Estimates, from a fitted model

For each compound: ML-estimated band gap [eV]; ML-estimated shear modulus [GPa]; ML-estimated melting point [K]; ML-estimated formation enthalpy [eV/atom]; ML-estimated incompressibility [GPa]
InAg<sub>1.75</sub>Ge<sub>0.15</sub>Sb<sub>5.6</sub>Se<sub>11</sub> | 0.98 14.2 815 -0.27 33.0
GdRh<sub>3</sub>(BO<sub>3</sub>)<sub>4</sub> [R32] | 2.47 70 1549 -2.18 178
Ba3SmFe4O12 | 1.09 75 1638 -2.42 145
Cu<sub>0.9</sub>Ga<sub>0.1</sub>CSNI<sub>0.01</sub> | 3.33 12.9 715 0.12 32.1
Ce<sub>3</sub>Sn<sub>2</sub>Se<sub>8</sub>Br | 1.27 22.6 1342 -1.46 47.4
Mg<sub>2</sub>O<sub>3</sub> | 5.94 98 1931 -2.47 146
Rb<sub>3</sub>Er<sub>3</sub>P<sub>4</sub>S<sub>15.68</sub>O<sub>0.32</sub> | 2.97 13.3 1112 -1.28 24.5
H<sub>2</sub>Si<sub>6</sub>O<sub>13</sub> | 8.17 42.8 1036 -2.80 52